| formula | theory | remark | formation energy [eV/atom] |
|---|---|---|---|
| amorphous silicon aluminum strontium oxynitride (Si0.58Al0.28Sr0.14O0.86N0.573) | ML-r²SCAN | a learned potential made the glass | -2.25 |
| amorphous Si0.69Sr0.19Ti0.08Ta0.04Ox | ML-r²SCAN | a learned potential made the glass | -3.03 |